{"compound": "a-Hf0.9Sr0.1S1.63N0.18 deposited on 4H-SiC", "method": "ML-r2SCAN with hybrid band edges", "remark": "a learned potential made the glass; this method failed a lab check", "conduction band offset E_c(insulator) − E_c(semiconductor) [eV]": 0.25}
{"compound": "amorphous Hf0.7Ta0.3O1.31N0.56 on AlGaAs2", "method": "ML-r2SCAN with hybrid band edges", "remark": "a learned potential made the glass; this method failed a lab check", "conduction band offset E_c(insulator) − E_c(semiconductor) [eV]": 0.38}
{"compound": "a-Si0.7Hf0.3O1.71N0.19 deposited on GaN", "method": "ML-r2SCAN with hybrid band edges", "remark": "a learned potential made the glass; this method failed a lab check", "conduction band offset E_c(insulator) − E_c(semiconductor) [eV]": 3.19}
{"compound": "a-Zn0.7La0.3O0.84N0.21 deposited on 1L MoS2", "method": "ML-r2SCAN with hybrid band edges", "remark": "a learned potential made the glass; this method failed a lab check", "conduction band offset E_c(insulator) − E_c(semiconductor) [eV]": 1.67}
{"compound": "amorphous Al0.9Si0.1O1.55 on GaN", "method": "ML-r2SCAN with hybrid band edges", "remark": "a learned potential made the glass; this method failed a lab check", "conduction band offset E_c(insulator) − E_c(semiconductor) [eV]": 2.83}
{"compound": "a-B0.6Si0.4Te1.7 deposited on Si", "method": "ML-r2SCAN with hybrid band edges", "remark": "a learned potential made the glass; this method failed a lab check", "conduction band offset E_c(insulator) − E_c(semiconductor) [eV]": 1.21}
{"compound": "amorphous Ba0.6Si0.4O1.2N0.13 on 3C-SiC", "method": "ML-r2SCAN with hybrid band edges", "remark": "a learned potential made the glass; this method failed a lab check", "conduction band offset E_c(insulator) − E_c(semiconductor) [eV]": 2.56}
{"compound": "a-Ir0.9In0.1O1.95 deposited on 4H-SiC", "method": "ML-r2SCAN with hybrid band edges", "remark": "a learned potential made the glass; this method failed a lab check", "conduction band offset E_c(insulator) − E_c(semiconductor) [eV]": 0.07}
{"compound": "a-SrSnO3 deposited on Ga2AsSb", "method": "ML-r2SCAN with hybrid band edges", "remark": "a learned potential made the glass; this method failed a lab check", "conduction band offset E_c(insulator) − E_c(semiconductor) [eV]": 0.51}
{"compound": "a-Ca0.8Nb0.2O1.3 deposited on 4H-SiC", "method": "ML-r2SCAN with hybrid band edges", "remark": "a learned potential made the glass; this method failed a lab check", "conduction band offset E_c(insulator) − E_c(semiconductor) [eV]": -0.46}
{"compound": "a-B0.8Ca0.2O1.4 deposited on GaN", "method": "ML-r2SCAN with hybrid band edges", "remark": "a learned potential made the glass; this method failed a lab check", "conduction band offset E_c(insulator) − E_c(semiconductor) [eV]": 3.82}
{"compound": "a-Hf0.8Ga0.2O1.9 deposited on 4H-SiC", "method": "ML-r2SCAN with hybrid band edges", "remark": "a learned potential made the glass; this method failed a lab check", "conduction band offset E_c(insulator) − E_c(semiconductor) [eV]": 0.74}
{"compound": "a-Hf0.8Al0.2O1.16N0.5 deposited on GaP", "method": "ML-r2SCAN with hybrid band edges", "remark": "a learned potential made the glass; this method failed a lab check", "conduction band offset E_c(insulator) − E_c(semiconductor) [eV]": 0.97}
{"compound": "a-BTbO3 deposited on 1L MoS2", "method": "ML-r2SCAN with hybrid band edges", "remark": "a learned potential made the glass; this method failed a lab check; 4f levels left out", "conduction band offset E_c(insulator) − E_c(semiconductor) [eV]": 3.36}
{"compound": "a-Ba2Nd2O5 deposited on 4H-SiC", "method": "ML-r2SCAN with hybrid band edges", "remark": "a learned potential made the glass; this method failed a lab check; 4f levels left out", "conduction band offset E_c(insulator) − E_c(semiconductor) [eV]": -0.39}
{"compound": "a-Sc0.6Sr0.4O1.3 deposited on GaN", "method": "ML-r2SCAN with hybrid band edges", "remark": "a learned potential made the glass; this method failed a lab check", "conduction band offset E_c(insulator) − E_c(semiconductor) [eV]": 1.75}
{"compound": "a-PrYO3 deposited on 4H-SiC", "method": "ML-r2SCAN with hybrid band edges", "remark": "a learned potential made the glass; this method failed a lab check; 4f levels left out", "conduction band offset E_c(insulator) − E_c(semiconductor) [eV]": -0.14}
{"compound": "a-Al0.9Lu0.1O1.5 deposited on GaN", "method": "ML-r2SCAN with hybrid band edges", "remark": "a learned potential made the glass; this method failed a lab check", "conduction band offset E_c(insulator) − E_c(semiconductor) [eV]": 2.45}
{"compound": "amorphous Al0.5Si0.5O1.07N0.46 on GaN", "method": "ML-r2SCAN with hybrid band edges", "remark": "a learned potential made the glass; this method failed a lab check", "conduction band offset E_c(insulator) − E_c(semiconductor) [eV]": 2.92}
{"compound": "a-Ho0.9Nb0.1O1.6 deposited on 1L WSe2", "method": "ML-r2SCAN with hybrid band edges", "remark": "a learned potential made the glass; this method failed a lab check; 4f levels left out", "conduction band offset E_c(insulator) − E_c(semiconductor) [eV]": 2.44}
{"compound": "a-Hf0.5Sn0.5O1.22N0.52 deposited on GaAs", "method": "ML-r2SCAN with hybrid band edges", "remark": "a learned potential made the glass; this method failed a lab check", "conduction band offset E_c(insulator) − E_c(semiconductor) [eV]": 0.13}
{"compound": "amorphous Ti0.6Dy0.4O1.8 on 4H-SiC", "method": "ML-r2SCAN with hybrid band edges", "remark": "a learned potential made the glass; this method failed a lab check; 4f levels left out", "conduction band offset E_c(insulator) − E_c(semiconductor) [eV]": -0.28}
{"compound": "a-In0.8Hf0.2O1.37N0.15 deposited on GaN", "method": "ML-r2SCAN with hybrid band edges", "remark": "a learned potential made the glass; this method failed a lab check", "conduction band offset E_c(insulator) − E_c(semiconductor) [eV]": -1.10}
{"compound": "amorphous La0.5Y0.5O1.09N0.27 on 4H-SiC", "method": "ML-r2SCAN with hybrid band edges", "remark": "a learned potential made the glass; this method failed a lab check", "conduction band offset E_c(insulator) − E_c(semiconductor) [eV]": -0.21}
{"compound": "a-Zr0.9Si0.1O1.22N0.52 deposited on GaN", "method": "ML-r2SCAN with hybrid band edges", "remark": "a learned potential made the glass; this method failed a lab check", "conduction band offset E_c(insulator) − E_c(semiconductor) [eV]": 0.82}
{"compound": "a-Ca0.9Al0.1O1.05 deposited on InAs", "method": "ML-r2SCAN with hybrid band edges", "remark": "a learned potential made the glass; this method failed a lab check", "conduction band offset E_c(insulator) − E_c(semiconductor) [eV]": 2.94}
{"compound": "a-GaO1.29N0.14 deposited on InGaAs2", "method": "ML-r2SCAN with hybrid band edges", "remark": "a learned potential made the glass; this method failed a lab check", "conduction band offset E_c(insulator) − E_c(semiconductor) [eV]": 0.66}
{"compound": "a-Mg0.7Ta0.3O1.45 deposited on 4H-SiC", "method": "ML-r2SCAN with hybrid band edges", "remark": "a learned potential made the glass; this method failed a lab check", "conduction band offset E_c(insulator) − E_c(semiconductor) [eV]": 0.51}
{"compound": "amorphous Sn0.7Nb0.3O2.15 on Ga2AsSb", "method": "ML-r2SCAN with hybrid band edges", "remark": "a learned potential made the glass; this method failed a lab check", "conduction band offset E_c(insulator) − E_c(semiconductor) [eV]": 0.17}
{"compound": "a-Al0.7Ho0.3O1.5 deposited on 1L WSe2", "method": "ML-r2SCAN with hybrid band edges", "remark": "a learned potential made the glass; this method failed a lab check; 4f levels left out", "conduction band offset E_c(insulator) − E_c(semiconductor) [eV]": 1.87}
{"compound": "a-Zn0.9Si0.1O1.1 deposited on Ge", "method": "ML-r2SCAN with hybrid band edges", "remark": "a learned potential made the glass; this method failed a lab check", "conduction band offset E_c(insulator) − E_c(semiconductor) [eV]": 0.46}
{"compound": "a-Hf0.6Y0.4O1.8 deposited on GaAs", "method": "ML-r2SCAN with hybrid band edges", "remark": "a learned potential made the glass; this method failed a lab check", "conduction band offset E_c(insulator) − E_c(semiconductor) [eV]": 2.05}